We used a machine-learned model to estimate what the named method would give for every value below; these are not calculations or measurements. Some random noise has been added.

Method: estimated HSE06; property: binding energy (cost of moving the two defects far apart, all species neutral); structure: the first-neighbour pair formed by a single Cu atom replacing In and Cl occupying one P site in InP (F-43m); value: 1.99 eV.
Our estimated HSE06 estimate of the pair dissociation energy (energy needed to split the neutral pair into isolated neutral defects) for substitutional Ta on the B site and H on the As sublattice side by side in BAs is about 4.6 eV.
The estimated HSE06 value of the association energy (energy released on pairing, with all species neutral) for the Pt interstitial as a nearest neighbour of one Sb atom in place of a host O atom in LaAlO3 is 3.8 eV.
We consider one Te atom in place of a host S atom next to the Zr_W substitutional defect in bulk 2H-WS2, for which the estimated HSE06 neutral-state binding energy is 0.19 eV.
The estimated HSE06 complex binding energy (sum of the two neutral formation energies minus that of the neutral pair) for the C interstitial and the Se_N substitutional defect in adjacent positions in the bulk hexagonal BN lattice is 3.1 eV.
For a complex of a single Hf interstitial and one S atom in place of a host O atom at nearest-neighbour separation in zircon, ZrSiO4 (remark: all defects neutral), the pair binding energy expected from estimated HSE06 is about 0.5 eV.
For a pair of adjacent defects in Si3N4 (P63/m) comprising the B-on-Si substitution and one Fe atom in an interstitial position, we find the estimated HSE06 association energy (energy released on pairing, with all species neutral) to be 4.59 eV.
In estimated HSE06, the pair binding energy associated with Se occupying one Mo site paired with an extra Zn atom on the monolayer at nearest-neighbour distance in monolayer MoTe2 (remark: all defects neutral) is 1.9 eV.
Density functional theory with estimated HSE06 puts the association energy (energy released on pairing, with all species neutral) for a single F adatom directly beside La at a site normally held by Te in monolayer MoTe2 at 3.12 eV.
The table lists the estimated HSE06 pair binding energy for Sb on the As sublattice in the first coordination shell of one Ta atom in place of a host Ga atom in zinc-blende GaAs (remark: all defects neutral) as about 0.2 eV.
For the first-neighbour pair formed by an empty O lattice site and one Fe atom in place of a host La atom in La2O3, we find the estimated HSE06 binding energy (drop in energy from two distant neutral defects to one neutral pair) to be 1.52 eV.
The entry for the Ti interstitial and substitutional Pt on the B site in adjacent positions in the zinc-blende BAs lattice records the estimated HSE06 neutral-pair binding energy (positive when the pair is more stable than its separate neutral parts) as 1.1 eV.
For a complex of the La_Ti substitutional defect and a single Ba atom replacing Sr at nearest-neighbour separation in tetragonal SrTiO3 (remark: all defects neutral), the pairwise binding energy at the estimated HSE06 level of theory is 0.47 eV.
Question: For the 1NN complex of one Ag atom in place of a host Si atom with interstitial Pd in 3C-SiC, what is the pair stabilization energy (energy saved by combining two neutral defects into a neutral complex) in estimated HSE06? Answer: 3.03 eV.
The estimated HSE06 number for the binding energy (cost of moving the two defects far apart, all species neutral) of monolayer MoTe2 containing one Re atom in place of a host Te atom and Ta substituting for Te as nearest neighbours is 1.3 eV.
Q: What is the estimated HSE06 pair stabilization energy (energy saved by combining two neutral defects into a neutral complex) for the nearest-neighbour configuration of a single Ag interstitial and the Na_i defect in polar orthorhombic HfO2? A: 1.51 eV.
Within the estimated HSE06 approximation, the binding energy (neutral pair relative to its separate neutral parts, positive if bound) for the nearest-neighbour pair of the B interstitial and an extra Au atom between lattice sites in GaSb (F-43m) takes the value 1.3 eV.
The pair binding energy (neutral charge states, negative if unbound) for the nearest-neighbour configuration of Bi occupying one O site and an interstitial Ti atom in La2O3, according to estimated HSE06, is 3.5 eV.
